Na2SiO3 (disodium metasilicate) (Cmc21, no. 36) was studied in ML-r2SCAN, where its effective mass of electrons equals 0.47 m₀. Tl2HgBr8 (Fdd2, no. 43) was studied in ML-r2SCAN+rVV10, where its valence-band hole effective mass equals 3.4 m₀. Within ML-HSE06, In3Te3I (Pnma, no. 62) is found to have a predicted band gap of 1.76 eV. Within an ML model of a dielectric-dependent hybrid+SOC, a β-In0.25Al0.75GaO3/β-Al0.5In0.25Ga1.25O3 heterostructure, strained to β-Al0.25In0.25Ga1.5O3 (001) (remark: this method failed a lab check) is found to have a barrier height for electrons going from β-Al0.75In0.25GaO3 to β-Al0.5In0.25Ga1.25O3 of -0.24 eV.